Na3BiPu2S6 [C2/m, no. 12] was studied in ML-r2SCAN+D4, where its modulus of rigidity equals 27.5 GPa.
Within ML-r2SCAN, Sr2MgPt4Sn3 [P-4m2, no. 115] is found to have an estimated Eg of 0.00 eV.
Ce6Sn5Te6 [P-6, no. 174] was studied in ML-r2SCAN, where its incompressibility equals 51.2 GPa.
Within an ML model of a learned potential, amorphous As55La45 oxynitride with 16% N is found to have a dens. of 5.19 g/cm³.